According to ML-DFT (r2SCAN), an YIn₃ contact on AlGaAs₂(001) has a specific interfacial energy of 0.1 J m⁻².

At the ML-DFT (r2SCAN) level, a TiNi₂Ga contact on InP(110) shows a specific interfacial energy of 0.4 J m⁻².

At the ML-DFT (r2SCAN) level, a TaSn₂ contact on Si(001) shows a specific interfacial energy of 1.0 J m⁻².

According to ML-DFT (r2SCAN), a TiC contact on β-Ga₂O₃(100) has a specific interfacial energy of -1.9 J m⁻².